Estimated by a model fitted to DFT

[estimated r2SCAN] SiC (space group P63mc), 0 state of substitutional Cr on the Si sublattice diffusing with a Si vacancy, 4H: migration barrier = 5.26 eV
[ML-estimated HSE06] zinc-blende ZnTe, 0 state of C substituting Te and migrating via a Te vacancy: hopping barrier for long-range diffusion = 1.95 eV